The numbers that follow are not calculations or measurements: all are machine-learned estimates of what the specified method would give. Some random noise has been added.

The predicted pairwise binding energy for the P_Zn substitutional defect as a nearest neighbour of O at an interstitial site in zinc-blende ZnSe (remark: all defects neutral), using estimated HSE06, is 3.7 eV.
According to estimated HSE06, the pair stabilization energy (energy saved by combining two neutral defects into a neutral complex) for one C atom in an interstitial position with one S atom in place of a host Se atom as its nearest neighbour in WSe2 (P63/mmc) equals 0.6 eV.
Using estimated HSE06, we find that the pair binding energy for a defect pair in β-Si3N4 with an extra Zn atom between lattice sites next to an extra Mn atom between lattice sites (remark: all defects neutral) is 1.6 eV.
Estimated pair dissociation energy (energy needed to split the neutral pair into isolated neutral defects) for a complex of Be on the La sublattice and an empty O lattice site at nearest-neighbour separation in La2O3 (P-3m1) (estimated HSE06): about 4.2 eV.
With the estimated HSE06 functional, the defect binding energy (pair and separate parts all uncharged, positive means bound) for Ge at a site normally held by In and Ti substituting for In on neighbouring sites in In2O3 works out to -0.4 eV.
Note that the estimated HSE06 association energy (energy released on pairing, with all species neutral) for the nearest-neighbour configuration of the N adatom and one C atom in place of a host Se atom in monolayer MoSe2 is about 2.93 eV.
The entry for a single O vacancy with an extra Mn atom between lattice sites as its nearest neighbour in rutile TiO2 records the estimated HSE06 neutral-pair binding energy as about -0.18 eV.
Here the pair stabilization energy (energy saved by combining two neutral defects into a neutral complex) for Ta at an interstitial site with a single Ta interstitial as its nearest neighbour in ZnTe (F-43m) is given by estimated HSE06 as about 1.9 eV.
Turning to a defect pair in Y2O3 with one vanadium atom in an interstitial position next to the Sn-on-Y substitution, the estimated HSE06 pair binding energy (neutral charge states, negative if unbound) amounts to 1.62 eV.
Within estimated HSE06, the binding energy (drop in energy from two distant neutral defects to one neutral pair) for the 1NN complex of an adsorbed Ru atom with an extra B atom on the monolayer in monolayer MoS2 comes to 3.06 eV.
The estimated HSE06 value of the binding energy for the nearest-neighbour pair of Ti at an interstitial site and an interstitial Mn atom in Al2O3 (R-3c) (remark: all defects neutral) is 0.27 eV.
Estimated HSE06 | the nearest-neighbour pair of As occupying one O site and one Hf atom in an interstitial position in α-Al2O3 | neutral complex binding energy | 6.5 eV
